ML estimates for real and hypothetical materials (not calculations).

Calculations on Nb$_{3}$NiAu$_{8}$ (space group R3m, rhombohedral) with ML-r2SCAN meta-GGA yield an unscreened Drude plasma energy of 3.30 eV. With ML-r2SCAN meta-GGA, we obtain for HfMnAu$_{6}$ (space group C2/m, monoclinic) an unscreened Drude plasma energy of 4.81 eV. Calculations on GdRuRhGe$_{2}$ (space group I$\bar{4}$m2, tetragonal) with ML-r2SCAN meta-GGA yield an unscreened Drude plasma energy of 4.41 eV. With ML-r2SCAN meta-GGA, we obtain for Hf2Co3 (space group R-3m) an unscreened Drude plasma energy of 2.98 eV.